Machine-learning estimates, not calculations

ML-estimated r2SCAN+rVV10 predicts that the Hf2Ge (101) (I4/mcm)/Sn (110) (I41/amd) interface has a work of separation of 2.35 J/m².

ML-estimated r2SCAN+rVV10 gives Im-3m Ta(110) on Pnma Cr3C2(100) a work of separation of 5.18 J/m².

ML-estimated r2SCAN+rVV10 predicts that the Cu (100) (Fm-3m)/BaTiF6 (01-12) (R-3m) interface (remark: this method failed a lab check: work of separation) has a work of separation of 0.47 J/m².

ML-estimated r2SCAN+rVV10 predicts that Fd-3m SrPd2(100) on C2/m CoGe(001) has a work of separation of 2.94 J/m².

ML-estimated r2SCAN+rVV10 predicts that Sc(0001) on N-ended MoN(11−20) (δ-MoN structure) (remark: this method has passed no lab check, and failed one on pairs that react) has a work of separation of 5.61 J/m².

ML-estimated r2SCAN+rVV10 gives the CuCl (110) (F-43m)/Cu2ZnSnS4 (100) (I-4) interface a work of separation of 0.68 J/m².

ML-estimated r2SCAN+rVV10 predicts that the Pt3Ge (211) (I4/mcm)/Tc (0001) (P63/mmc) interface has a work of separation of 4.39 J/m².

ML-estimated r2SCAN+rVV10 predicts that the Ti2O3 (11-20) (R-3c)/CaTe (100) (Fm-3m) interface (remark: this method failed a lab check: work of separation) has a work of separation of 1.06 J/m².

ML-estimated r2SCAN+rVV10 predicts that Ce (001) on top of Sr2TiO4 (001) (K2NiF4 type) (remark: this method failed a lab check: a work of adhesion's change between two substrates) has a work of separation of 1.48 J/m².

ML-estimated r2SCAN+rVV10 predicts that P42/mnm MoO2(100) on Pnma Cr3C(001) has a work of separation of 3.41 J/m².

ML-estimated r2SCAN+rVV10 gives Li (110) on top of HfO2 (101) (tetragonal zirconia structure) (remark: this method failed a lab check: a work of adhesion's change between two substrates) a work of separation of 1.36 J/m².

ML-estimated r2SCAN+rVV10 gives Cmcm LaRh(010) on I-43d Y2C3(110) a work of separation of 1.71 J/m².

ML-estimated r2SCAN+rVV10 predicts that the ScNi2 (111) (Fd-3m)/LaSF (001) (P4/nmm) interface (remark: this method failed a lab check: work of separation) has a work of separation of 1.77 J/m².

ML-estimated r2SCAN+rVV10 gives the LaPt2 (110) (Fd-3m)/LaRh (010) (Cmcm) interface a work of separation of 2.46 J/m².

ML-estimated r2SCAN+rVV10 predicts that the TiSi2 (001) (Fddd)/Be (0001) (P63/mmc) interface has a work of separation of 2.73 J/m².

ML-estimated r2SCAN+rVV10 gives Pt (111) on top of CoSi2 (111) (fluorite type) (remark: this method has passed no lab check, and failed one on pairs that react) a work of separation of 4.4 J/m².

ML-estimated r2SCAN+rVV10 gives Pnma Ni2Ge(001) on Pm-3m NdCd(100) a work of separation of 3.75 J/m².

ML-estimated r2SCAN+rVV10 gives the TbMg (100) (Pm-3m)/TiSi2 (010) (Cmcm) interface a work of separation of 3.17 J/m².

ML-estimated r2SCAN+rVV10 predicts that F-43m GaSb(100) on R-3m Ca2PI(10-14) has a work of separation of 0.95 J/m².

ML-estimated r2SCAN+rVV10 predicts that the TiAl3 (101) (I4/mmm)/CaH2 (001) (Pnma) interface (remark: this method failed a lab check: work of separation) has a work of separation of 1.2 J/m².

ML-estimated r2SCAN+rVV10 predicts that the Ru4Si3 (010) (Pnma)/V (110) (Im-3m) interface has a work of separation of 5.75 J/m².

ML-estimated r2SCAN+rVV10 gives the ZnSb (010) (Pbca)/In4Sn3O12 (001) (P-1) interface a work of separation of 1.03 J/m².

ML-estimated r2SCAN+rVV10 gives Cu (001) on top of PtSi (011) (MnP type) (remark: this method has passed no lab check, and failed one on pairs that react) a work of separation of 2.88 J/m².

ML-estimated r2SCAN+rVV10 predicts that the Pt2Te3 (0001) (R-3m)/CaCd2As2 (0001) (P-3m1) interface (remark: this method failed a lab check: work of separation) has a work of separation of 0.44 J/m².

ML-estimated r2SCAN+rVV10 predicts that the HoTe (100) (Fm-3m)/CrB (010) (Cmcm) interface has a work of separation of 2.4 J/m².

ML-estimated r2SCAN+rVV10 predicts that the NbAu2 (11-20) (P6/mmm)/OsAl2 (101) (I4/mmm) interface (remark: this method failed a lab check: work of separation) has a work of separation of 3.53 J/m².

ML-estimated r2SCAN+rVV10 predicts that the Zr2InN (0001) (P63/mmc)/NbO (100) (Pm-3m) interface has a work of separation of 4 J/m².

ML-estimated r2SCAN+rVV10 gives the V3B2 (110) (P4/mbm)/Co (110) (Fm-3m) interface a work of separation of 5 J/m².

ML-estimated r2SCAN+rVV10 predicts that Fm-3m LaMg3(100) on Fm-3m Pd(100) has a work of separation of 3.78 J/m².

ML-estimated r2SCAN+rVV10 gives the ThN (100) (Fm-3m)/BaMoO4 (001) (I41/a) interface (remark: this method failed a lab check: work of separation) a work of separation of 1.5 J/m².

ML-estimated r2SCAN+rVV10 gives the LaGa2 (0001) (P6/mmm)/Ni3P (110) (I-4) interface a work of separation of 2.66 J/m².

ML-estimated r2SCAN+rVV10 predicts that the WSi2 (110) (I4/mmm)/Co (100) (Fm-3m) interface has a work of separation of 4.43 J/m².